Output of a DFT surrogate (not simulated directly)

According to ML-r²SCAN+rVV10, Si₃Ge(112) [P4̄m2] [diamond structure (110)] on top of CuGa₂(110) [I4/mcm] (remark: this method failed a lab check) has a separation work of 2.07 J/m^2.

According to ML-r²SCAN+rVV10, a-Al₀.₆₂Si₀.₃₈O₀.₈₈₁N₀.₅₄ (remark: a learned potential made the glass) has a ρ of 2.99 g/cm³.

At the ML-HSE06 level, tetragonal La₂ZnSi₄ (P4̄m2, #115) shows a heat of formation of -0.57 eV atom⁻¹.

At the ML-r²SCAN+rVV10 level, P63/mmc Ti3AlC2(0001) on R-3c Al2O3(0001) (remark: this method failed a lab check) shows a separation work of 2.02 J/m^2.

According to ML-r2SCAN, Mo and Y on each other's sites in Y2Cr4Ni2Mo3O24 (P1) (charge: 0) has a defect formation energy E_form of a closely spaced antisite pair of 2.73 eV.

At the ML-r2SCAN level, monoclinic BaNd₂BeO₅ (P2₁/c, #14) (remark: without LO-TO splitting) shows a maximum zone-center phonon frequency (no LO-TO splitting) of 794 cm-1.

At the ML-r2SCAN level, the (100) surface of NdMgSb2 (Pbcm) shows a specific surface energy of 0.67 J/m^2.

According to ML-r2SCAN, cubic LiCu₂Ge(100) surface (Fm3̄m, #225) has a vacuum work function of 3.84 eV.

According to ML-r2SCAN, orthorhombic BaSrSb₄Pd₂ (Cmcm, #63) has an elastic shear modulus of 21.9 GPa.

At the ML-r2SCAN level, tetragonal Ba₂Pd₅Sn₄ (I4̄2m, #121) shows a heat of formation of -0.68 eV atom⁻¹.

According to ML-r2SCAN, monoclinic Na₃La₃Ti₄Ni₅Pt₃ (Cm, #8) has a K_0 of 58 GPa.

According to ML-r2SCAN, HfGa3 on Cd2SeTe(001) has an interfacial energy of 0.64 J/m^2.

According to ML-r²SCAN+rVV10, amorphous H70Si30 at 2.073 g/cm³ (remark: a learned potential made the glass) has a formation energy E_f of 0.12 eV atom⁻¹.

According to an ML model of a dielectric-dependent hybrid + spin-orbit coupling, the junction between β-Al₁.₅Ga₀.₅O₃ and β-Al₀.₇₅Ga₁.₂₅O₃ on a (001) β-AlGaO₃ substrate (remark: this method failed a lab check) has a conduction band step from β-Al₁.₅Ga₀.₅O₃ to β-Al₀.₇₅Ga₁.₂₅O₃ of -0.69 eV.

According to ML-r2SCAN, cubic Ba₂Ru₂O₇ (Fd3̄m, #227) has an estimated bandgap of 0.15 eV.

According to ML-r²SCAN+rVV10, Pb(001) on ZrN(110) (rock salt structure) (remark: this method failed a lab check) has an ideal work of separation (W_sep) of 1.71 J/m^2.